Approximate values: calculated results with some random noise added.

For monolayer SnSe on TiSe2, the approximate r2SCAN+rVV10 unrelaxed W_sep is 0.33 J m-2.
For Ti3Ge(101) (I-4) on top of BaTiSi3O9(11-20) (P-6c2) (remark: this method failed a lab check: a barrier's change between two metals on one substrate), approximate r2SCAN+rVV10 with HSE06 band edges gives the hole barrier height as 4.2 eV.
Density functional theory with approximate r2SCAN meta-GGA puts the E(dopant in Al0.25Ga0.75N) − E(dopant in GaN) for substitutional Bi on the N site at the Al0.25Ga0.75N/GaN(0001) interface (2.85×10¹⁴ per cm²) at 0.46 eV.
Checked the approximate r2SCAN meta-GGA segregation energy from bulk In0.25Ga0.75As for interfacial Sn occupying Ga or In lattice sites in the In0.25Ga0.75As/GaAs(001) heterostructure (0.78×10¹⁴ per cm²) and got about 0.10 eV.
The approximate r2SCAN+rVV10 with HSE06 band edges functional places the VBO (SnSe relative to InSe) for Cmcm SnSe(010) on P63/mmc InSe(0001) at 1.33 eV.
Turning to a Ru (10-15) grain boundary with interstitial C at sites 1 and 3 and substitutional O at the tight site, the approximate r2SCAN (Ansatz, on a learned potential's structure, mesh ang: 32) segregation energy per defect amounts to about -1.86 eV.
We consider PbTiO3(100) (P4mm) covered by CaGa2As2(10-14) (R-3m), for which the approximate r2SCAN+rVV10 with HSE06 band edges CBO (CaGa2As2 relative to PbTiO3) is 0.56 eV.
In the case of the Ga–H complex (Ga_Ge–H_i) in germanium-I, the E_b (positive means attraction) for neutral defects from approximate HSE06 hybrid DFT is about 1.24 eV.
Using approximate r2SCAN meta-GGA, we find that the migration barrier ΔE_m in all three dimensions (upper limit) for Cu interstitial migration in ordered ferroelectric HZO (1+ charge state) is 2.3 eV.
Based on approximate r2SCAN meta-GGA, the E_b(sol–vac) (attraction positive) for vacancy-assisted diffusion of substitutional Cu on Au sites in fcc gold is estimated at about -0.05 eV.
The predicted Gibbs energy of GB segregation for vanadium solute in Cu at 450 K, using approximate r2SCAN meta-GGA, is -0.5 eV.
Evaluating the hole barrier height for TaC/GaN(10-10) (remark: this method failed its lab check) with approximate r2SCAN with HSE06 band edges gives 2.55 eV.
The approximate r2SCAN+rVV10 number for the work of separation W_sep of GeSb2Te4(0001) (R-3m) on LaP(100) (Fm-3m) is about 0.97 J m-2.
What does approximate r2SCAN with HSE06 band edges give for the electron barrier height of Hf4CuSi4 on 3C-SiC(110) (remark: this method failed its lab check)? about 0.7 eV.
Turning to P migration by the interstitial mechanism in MgO (Fm-3m, rock-salt, charge +3), the approximate r2SCAN meta-GGA migration barrier for 3D diffusion amounts to about 1.84 eV.
Q: What is the approximate r2SCAN with HSE06 band edges hole barrier height for MgRh on AlGaN2(000-1) (remark: this method failed its lab check)? A: 1.68 eV.
Method: approximate r2SCAN+rVV10 with HSE06 band edges; property: CBO (CdSe relative to NaScO2); structure: NaScO2(10-14) (R-3m) covered by CdSe(11-20) (P63mc); value: about -3.17 eV.
Note that the approximate HSE06 hybrid DFT E_b (positive means attraction) for neutral defects for Li on Zn's site next to Zn on Ga's site in InGaZnO4 (P2/m, an ordered alloy) is about 0.19 eV.
